| Compound | Space group | System | Functional | Remark | Result |
|---|---|---|---|---|---|
| ZrVFe4 | No. 107 | - | ML-r²SCAN | - | ω_p 3.45 eV |
| CaHfO3/NaSb0.25Nb0.75O3 heterojunction on Ba0.5Sr0.5TiO3(001) | - | - | an ML model of a dielectric-dependent hybrid with spin–orbit coupling | this method failed a lab check | valence band offset E_v(first layer) − E_v(second layer) -0.22 eV |
| ZrC(100)/single-layer Bi2Se3 contact | - | - | ML-r²SCAN+rVV10 | - | work of separation without relaxation 0.57 J m-2 |
| zinc metatitanate | No. 148 | H interstitial | ML-HSE06 | further charges may be stable | transition level ε(0/−) measured from the VBM 4.32 eV |
| AlNb2Tc2 | No. 139 | (001) facet | ML-r²SCAN | - | work function 3.93 eV |
| bilayer NaOH | - | - | ML-r²SCAN+rVV10 | this method failed a lab check | interfacial work of separation 0.379 J m-2 |
| Zr3Zn2Sb3PCl | No. 115 | - | ML-r²SCAN | - | ω_p 3.42 eV |
| Cu6Hg3As4S12 | No. 146 | W on the As site | ML-HSE06 | further charges may be stable | transition level ε(+/0) measured from the VBM 0.78 eV |
| Si3Se4 | No. 166 | neutral Se vacancy, in the selenium-rich limit | ML-r²SCAN+D4 | - | ΔE_f 1.43 eV |
| RuCuSb6 | No. 12 | - | ML-r²SCAN+rVV10 | - | predicted VBM–CBM gap 0.00 eV |
| ThBrF3 | Pnma | - | ML-r²SCAN | - | enthalpy of formation -3.82 eV atom⁻¹ |
| Zr5ZnB8 | No. 166 | - | ML-r²SCAN | - | predicted VBM–CBM gap 0.00 eV |
| Ru(0001)/AlGaAs2(100) [zincblende (110)] stack | - | - | ML-r²SCAN+rVV10 with HSE06 band edges | this method failed a lab check | n-type Schottky barrier height 0.58 eV |
| Ta2AlC | No. 194 | - | ML-r²SCAN | - | intrinsic resistivity at 300 K 14.3 μΩ·cm |
| AuIn2(111)/single-layer BiOCl contact | - | - | ML-r²SCAN+rVV10 | - | work of separation without relaxation 0.27 J m-2 |
| TiSnSb | No. 129 | (001) facet | ML-r²SCAN | - | E_ads(O) from r2SCAN 0.10 eV |
| CuSc5S8 | F-43m | - | ML-r²SCAN | - | ε_elec from r2SCAN 7.15 |
| melt-quenched amorphous P34Te27S39 | - | - | ML-r²SCAN | a learned potential made the glass | ε(0) 14.0 |
| Rh5PtZn6 | No. 65 | - | ML-PBEsol | - | shear modulus of elasticity 84 GPa |
| amorphous Ti80Hf15Co5 oxide | - | - | ML-r²SCAN+rVV10 | a learned potential made the glass | formation energy E_f -3.32 eV atom⁻¹ |
| RuCo5 | No. 65 | (110) facet | ML-r²SCAN | - | ΔE_ads(NH3) at the r²SCAN level -1.02 eV |
| bilayer VTe2Cl2 | - | - | ML-r²SCAN+rVV10 | this method failed a lab check | interfacial work of separation 0.255 J m-2 |
| Li5Cd4Al2VS12 | P-4 | - | ML-r²SCAN | - | static ε_r 8.8 |
| Lu(0001)/Zr3GeO8(001) interface | - | - | ML-r²SCAN+rVV10 | this method failed a lab check | separation work 3.81 J m-2 |